Estimates for ideal, clean interfaces

hexagonal TiB2(10-12) covered by cubic Ta3Al2C(100) by ML-r2SCAN+rVV10 => work of separation 4.34 J m⁻²
P-6m2 WN(10-10) on Fd-3m LaNi2(100) by ML-r2SCAN+rVV10 => work of separation 2.59 J m⁻²
Pm-3m MgPd(111) on F-43m GaP(111)A by ML-r2SCAN+rVV10 (remark: this method failed a lab check: work of separation) => work of separation 2.26 J m⁻²
rhombohedral BaTiF6(11-20) covered by TiSi2(001) [Fddd] by ML-r2SCAN+rVV10 (remark: this method failed a lab check: work of separation) => work of separation 0.69 J m⁻²